Estimates, from a fitted model

Each compound, then its ML-estimated volume per atom [Å³]
ErAlPt: 19.0
CrTe2O5F: 14.0
Ba2Y0.97Gd0.03NbCe0.016O6.032: 15.0
KBeH5Ag2F4: 12.1
Ba3SrSb2Se9: 31
B2PbAs2O7: 13.1
HoAuMg: 22
Ti7Pb3O15 (Cmc21): 12.7
LiAl2O3: 8.6
Zn0.75Mn0.25RuAs: 15.2
ZnCu2C4O6N4: 14.2
Mg3PdSe2(TiSe3)2: 22
YMnCu2: 17.0
ErAgTe2O8: 13.3
C2H8AsO6I: 11.6
BaTi(TeO3)3: 15.5
CdLi5H9I2N3: 14.6
CsYS2: 29
BaNdAgSe3: 28
AgH2BrO2: 14.0
TmSn2Pd2: 21
Sc5SiSe5: 22
PrCr2Ge6Co4: 14.5
AlGeO4Tl: 15.7
YBeZn5GaTe9: 28
C6H4Cl5OSTe2: 18.1
Na2Ge2HfO7: 13.2
Al2SnSiS6: 23
SrMg5: 28
Ba13Si6Ge8Sb22 (I-42m): 32
TbGdAs2O8: 13.5
H2PbCClO: 15.1